{"compound": "C11H11IN4O", "space_group": "P-1", "method": "ML-r²SCAN+rVV10", "shear modulus G [GPa]": 5.2}
{"compound": "HgBeS₂", "space_group": "I4̄2d, tetragonal", "method": "ML-r²SCAN", "shear modulus G [GPa]": 34.5}
{"compound": "YMgCrS₄", "space_group": "Imma, orthorhombic", "method": "ML-r²SCAN+rVV10", "shear modulus G [GPa]": 27.0}
{"compound": "Ba₂SnPtN", "space_group": "P4/mmm, tetragonal", "method": "ML-r²SCAN+rVV10", "shear modulus G [GPa]": 28.9}